Machine-learning estimates, not calculations

quartz (silica) (P3_221), Al–O complex (Al_{Si}–O_{i}) | ML-predicted HSE06 | binding energy (positive if they attract) (Al_Si(-1) + O_i(0) → Al_Si–O_i(-1)): 0.21 eV
4H-SiC (P63mc), Te on Si's site next to interstitial Be | surrogate HSE06 | binding energy (positive if they attract) (between neutral defects): 0.82 eV